ZrTiRh (Pnma) by ML-r2SCAN → elastic shear modulus 44.9 GPa
LaAg2ScTe4 (P2/m) by ML-r2SCAN+rVV10 → isotropic average of the lattice thermal conductivity tensor at 300 K without isotopic disorder (phonon Boltzmann equation, r2SCAN meta-GGA) 0.61 W/m·K